Sr3AlGaAu2 (space group Cmmm, orthorhombic) was studied in ML-r2SCAN+rVV10, where its bare conduction-electron plasma energy E_p equals 3.14 eV.
Within ML-DFT (r2SCAN), Lu4Al3SnPd8 (space group Pnma, orthorhombic) is found to have a bare conduction-electron plasma energy E_p of 3.42 eV.
La5Rh6Zn (space group Cmmm, orthorhombic) was studied in ML-DFT (r2SCAN), where its bare conduction-electron plasma energy E_p equals 3.20 eV.
Within ML-DFT (r2SCAN), BaCu2Al5 (space group Immm, orthorhombic) is found to have a bare conduction-electron plasma energy E_p of 4.84 eV.
KLaGa12Co8 (space group P4/nmm) was studied in ML-DFT (r2SCAN), where its bare conduction-electron plasma energy E_p equals 2.76 eV.
Within ML-DFT (r2SCAN), Pt3Ca2Ag4 (space group C2/m, monoclinic) is found to have a bare conduction-electron plasma energy E_p of 4.44 eV.
Within ML-DFT (r2SCAN), La2Ag3Zn6 (space group P-62m, hexagonal) is found to have a bare conduction-electron plasma energy E_p of 3.86 eV.
Sr2Zr4Al3 (space group Cmce) was studied in ML-DFT (r2SCAN), where its bare conduction-electron plasma energy E_p equals 2.02 eV.